Properties predicted by machine learning for known or invented materials (not calculations)

We ran ML-DFT-r2SCAN on Ca5BeTe3Se3 in P-1, No. 2 and found that its electronic permittivity by r2SCAN is 5.69. We ran ML-r2SCAN+rVV10 on glassy SiO2–Al2O3–TiO2–ZrO2 (29.9 mol% SiO2, 14.9 mol% Al2O3, 28.7 mol% TiO2, 26.4 mol% ZrO2) (remark: a learned potential made the glass) and found that its density is 3.63 g/cm³. We ran ML-DFT-r2SCAN on the K5Sr3Nb4Mo4O24(010) surface in C2, No. 5 and found that its surface energy is 1.22 J/m2. We ran an ML model of the study of a defect (r2SCAN+rVV10, against HSE06's band edges, with one trapped carrier's self-interaction removed) on bismuth on the lead site (Bi_Pb) in Rb11Pb2Au5O6 in Pca21, No. 29 (remark: further charges may be stable) and found that its defect's formation energy in mid-gap, under the growth that favours it is 0.40 eV.